Please note that all values here are machine-learned estimates of the indicated method's results, not actual calculations or measurements. Some random noise has been added.

At the ML-predicted HSE06 level, the complex binding energy (neutral pair from neutral constituents, > 0 is attractive) for a Ru atom occupying a Ge lattice site next to Pt in an interstitial position (Ru_Ge–Pt_i) in zinc-blende SiGe (an ordered alloy) is about 1.31 eV.
For Ag on Si's site next to S on Si's site in zinc-blende SiGe (F-43m, an ordered alloy), we find the ML-predicted HSE06 binding energy (positive if they attract) (between neutral defects) to be 0.9 eV.
Q: What is the ML-predicted HSE06 binding energy (positive if they attract) (between neutral defects) for the C_i-C_i complex in α-germanium? A: about 2.84 eV.
Entry for substitutional Ba neighboring a Li interstitial defect (Ba_Si–Li_i) in diamond cubic Si: ML-predicted HSE06 binding energy of the complex for neutral defects (positive = bound) = 1.3 eV.
Q: What is the ML-predicted HSE06 binding energy for neutral defects (positive = bound) for a defect pair of a Ge substitutional and a Zn substitutional in elemental silicon? A: 0.5 eV.
Within the ML-predicted HSE06 approximation, the incremental interstitial binding energy for a single iron interstitial attached to the dopant-decorated vacancy Zn4V in diamond cubic Si (remark: all defects neutral) takes the value about 1.92 eV.
